Values estimated by a neural network for possibly hypothetical materials

ML-HSE06 with spin–orbit coupling gives In0.5Ga0.5As0.3125P0.6875/Al0.75In0.25As, coherently strained to (001)-oriented InAs (remark: this method failed a lab check) an electron barrier from the first layer into the second of 0.5 eV.
ML-HSE06 with spin–orbit coupling predicts that Al0.75In0.25As/Ga0.875Al0.125Sb, coherently strained to (110)-oriented In0.25Al0.75As (remark: this method failed a lab check) has an electron barrier from the first layer into the second of -0.2 eV.
ML-HSE06 with spin–orbit coupling gives In0.6875Ga0.3125As/Al0.4375Ga0.5625As0.0625Sb0.9375 on InAs(001) (remark: this method failed a lab check) an electron barrier from the first layer into the second of 1.2 eV.
ML-HSE06 with spin–orbit coupling predicts that In0.0625Al0.8125Ga0.125As/CdS, coherently strained to (001)-oriented GaAs (remark: this method failed a lab check) has an electron barrier from the first layer into the second of -1.0 eV.
ML-HSE06 with spin–orbit coupling predicts that In0.3125Ga0.6875As/In0.25Al0.75As0.4375P0.5625 on InP(001) (remark: this method failed a lab check) has an electron barrier from the first layer into the second of 0.5 eV.
ML-HSE06 with spin–orbit coupling predicts that Al0.3125In0.6875P/Al0.75In0.25As, coherently strained to (001)-oriented In0.375Ga0.625As (remark: this method failed a lab check) has an electron barrier from the first layer into the second of 0.1 eV.
ML-HSE06 with spin–orbit coupling gives Si0.21875Ge0.78125/Si0.375Ge0.625 on Si(110) (remark: this method failed a lab check) an electron barrier from the first layer into the second of 0.0 eV.
ML-HSE06 with spin–orbit coupling gives InSb0.0625As0.9375/In0.625Ga0.375As0.6875Sb0.3125, coherently strained to (001)-oriented InAs (remark: this method failed a lab check) an electron barrier from the first layer into the second of 0.2 eV.
ML-HSE06 with spin–orbit coupling gives Mg0.25Zn0.75Se/Al0.875In0.125Sb, coherently strained to (001)-oriented InP (remark: this method failed a lab check) an electron barrier from the first layer into the second of 0.3 eV.
ML-HSE06 with spin–orbit coupling predicts that Ge0.125Si0.875/Ge0.4375Si0.5625, coherently strained to (001)-oriented Si0.21875Ge0.78125 (remark: this method failed a lab check) has an electron barrier from the first layer into the second of 0.3 eV.
ML-HSE06 with spin–orbit coupling gives AlAs0.0625Sb0.9375/In0.125Ga0.875As0.125Sb0.875 on GaAs0.8125Sb0.1875(110) (remark: this method failed a lab check) an electron barrier from the first layer into the second of 0.1 eV.
ML-HSE06 with spin–orbit coupling predicts that In0.3125Al0.6875As/In0.375Ga0.625As0.625P0.375 on GaAs(001) (remark: this method failed a lab check) has an electron barrier from the first layer into the second of -0.3 eV.
ML-HSE06 with spin–orbit coupling predicts that Ga0.75In0.25As/Ge0.375Si0.625, coherently strained to (001)-oriented Si0.25Ge0.75 (remark: this method failed a lab check) has an electron barrier from the first layer into the second of -0.1 eV.
ML-HSE06 with spin–orbit coupling predicts that Zn0.625Cd0.25Mg0.125S0.125Se0.8125Te0.0625/Ga0.3125In0.6875As, coherently strained to (001)-oriented GaSb (remark: this method failed a lab check) has an electron barrier from the first layer into the second of -0.7 eV.
ML-HSE06 with spin–orbit coupling predicts that Zn0.6875Cd0.3125Se/Hg0.6875Zn0.3125S0.75Se0.25 on Ge(110) (remark: this method failed a lab check) has an electron barrier from the first layer into the second of -1.0 eV.
ML-HSE06 with spin–orbit coupling gives Ga0.1875Al0.8125P/In0.0625Ga0.9375As0.875P0.125, coherently strained to (001)-oriented GaAs (remark: this method failed a lab check) an electron barrier from the first layer into the second of 0.2 eV.
ML-HSE06 with spin–orbit coupling gives Ga0.5625In0.4375P/Mg0.9375Cd0.0625S, coherently strained to (001)-oriented Si0.5Ge0.5 (remark: this method failed a lab check) an electron barrier from the first layer into the second of 0.2 eV.
ML-HSE06 with spin–orbit coupling predicts that Si0.0625Ge0.9375/GaAs0.3125P0.625Sb0.0625 on In0.3125Ga0.6875P(110) (remark: this method failed a lab check) has an electron barrier from the first layer into the second of 0.4 eV.
ML-HSE06 with spin–orbit coupling gives ZnTe0.9375Se0.0625/In0.25Ga0.75As0.5625Sb0.4375, coherently strained to (001)-oriented InP (remark: this method failed a lab check) an electron barrier from the first layer into the second of -1.0 eV.
ML-HSE06 with spin–orbit coupling predicts that Al0.375Ga0.625As0.6875P0.3125/GaSb0.25As0.75, coherently strained to (001)-oriented In0.205Ga0.795As (remark: this method failed a lab check) has an electron barrier from the first layer into the second of -0.3 eV.
ML-HSE06 with spin–orbit coupling gives Si/In0.4375Al0.5625As0.625P0.375 on Zn0.75Cd0.25Se(001) (remark: this method failed a lab check) an electron barrier from the first layer into the second of 0.8 eV.
ML-HSE06 with spin–orbit coupling predicts that Ge/Ge0.5Si0.5, coherently strained to (001)-oriented Si0.1875Ge0.8125 (remark: this method failed a lab check) has an electron barrier from the first layer into the second of -0.3 eV.
ML-HSE06 with spin–orbit coupling predicts that Al0.8125Ga0.1875Sb/GaAs0.1875Sb0.8125 on GaSb(110) (remark: this method failed a lab check) has an electron barrier from the first layer into the second of -0.7 eV.
ML-HSE06 with spin–orbit coupling gives Ga0.375In0.625As/Ge, coherently strained to (001)-oriented In0.375Al0.625As (remark: this method failed a lab check) an electron barrier from the first layer into the second of 0.3 eV.